These calculated values have been blurred a little, so none is exact.

Approximate r2SCAN | C on S's site next to Mo on W's site in 2H-WS2 (P63/mmc) | lowest energy found at a separation of 5.06 Å relative to the nearest-neighbor pair (charge state -2) | about -0.2 eV
Method: approximate r2SCAN; property: lowest energy found at a separation of 5.13 Å relative to the nearest-neighbor pair (charge state +2); structure: Ge on In's site next to Si on In's site in bixbyite In2O3 (Ia-3); value: 0.63 eV.
With the approximate r2SCAN functional, the lowest energy found at a separation of 4.34 Å relative to the nearest-neighbor pair (charge state -1) for the Ge_Ga–C_O complex in beta-Ga2O3 works out to about 0.87 eV.
The lowest energy found at a separation of 3.61 Å relative to the nearest-neighbor pair (charge state +2) for the Nb_Zr–F_O complex in monoclinic ZrO2 (P2_1/c, #14), according to approximate r2SCAN, is -0.2 eV.
Approximate r2SCAN lowest energy found at a separation of 4.5 Å relative to the nearest-neighbor pair (charge state +3) for the V_O–F_O complex in bixbyite In2O3: 0.06 eV.
Estimated lowest energy found at a separation of 3.85 Å relative to the nearest-neighbor pair (charge state +1) for Y on Al's site next to Zr on Al's site in α-Al2O3 (R-3c) (approximate r2SCAN): 0.41 eV.
Result for Si on Ge's site next to Sn on Ge's site in diamond-cubic Ge (Fd-3m), approximate r2SCAN level, lowest energy found at a separation of 4.71 Å relative to the nearest-neighbor pair (charge state 0): 0.0 eV.
The lowest energy found at a separation of 4.56 Å relative to the nearest-neighbor pair (charge state +2) obtained with approximate r2SCAN for the Si_Zn–Mg_Zn complex in ZnO is about 0.02 eV.
The approximate r2SCAN data give the lowest energy found at a separation of 5.67 Å relative to the nearest-neighbor pair (charge state 0) for the Zn_Ga–Si_Ga complex in GaAs as about 0.18 eV.
For the lowest energy found at a separation of 4.56 Å relative to the nearest-neighbor pair (charge state -2) for the Sc_Zr–Al_Zr complex in monoclinic ZrO2, the approximate r2SCAN value is about 0.26 eV.
